* CuPtO3 in P-1: ML-DFT (r2SCAN) rigidity modulus 61 GPa
* HoAs(100) on CrN(100): ML-r2SCAN+rVV10 with HSE06 band edges (remark: this method failed a lab check; 4f levels left out) n-type Schottky barrier height 0.58 eV
* Hf7Fe14Co2Ni in P-62m, (10-10) surface: ML-DFT (r2SCAN) work function φ 3.96 eV
* amorphous Y0.8Zn0.2O1.4 on 4H-SiC: ML-r2SCAN with hybrid band edges (remark: a learned potential made the glass; this method failed a lab check) ΔE_c (Y0.8Zn0.2O1.4 relative to 4H-SiC) -0.39 eV
* amorphous Co55Zr32Ti13 oxide: ML-r2SCAN+rVV10 (remark: a learned potential made the glass) modulus of elasticity in tension 119 GPa
* Nb3Se4(10-10) covered by Pt(111): ML-r2SCAN+rVV10 (remark: this method failed a lab check) work of separation W_sep 2.27 J/m2
* CrAlRh2 in Pmmn: ML-DFT (r2SCAN) predicted bandgap 0.00 eV
* Li2CuPS4 in I-4, temperature: 300: ML-r2SCAN+D4 isotopically pure average lattice thermal conductivity at room temperature (r2SCAN, BTE) 4.5 W m⁻¹ K⁻¹
* amorphous Hf63Sn21Y16 oxide: ML-r2SCAN+rVV10 (remark: a learned potential made the glass) ΔE_form -3.32 eV/atom
* Ta2Nb3Zn in Cmmm: ML-DFT (r2SCAN) bulk modulus 176 GPa
* Ga3AlN4 in Pm, S on N's site: ML-hybrid DFT (HSE06) (remark: further charges may be stable) (+/0) defect level above the top of the valence band 3.69 eV
* La3Cu3Sb4 in I-43d, temperature: 300: ML-r2SCAN+rVV10 isotopically pure average lattice thermal conductivity at room temperature (r2SCAN, BTE) 2.78 W m⁻¹ K⁻¹